| compound | symmetry | system | functional | result |
|---|---|---|---|---|
| trigonal Ca₂Al₂Te₂S₃ | P-3m1 | (Te_Ca + Ca_Te) defect complex, charge: 0 | ML-r2SCAN+rVV10 | energy required to interchange two atoms on nearby lattice sites 4.60 eV |
| triclinic Ca₄V₂Ni₃Ge₆O₂₄ | P-1 | - | ML-r2SCAN+U | electron effective mass m* 9.4 m₀ |
| Sr3AcLaBSbN4 | Pm-3m | - | ML-r2SCAN+rVV10 | rigidity modulus 46.1 GPa |
| monoclinic C₇H₅FO₃ | P2₁/c | - | ML-r2SCAN+rVV10 | valence-band hole effective mass 6.9 m₀ |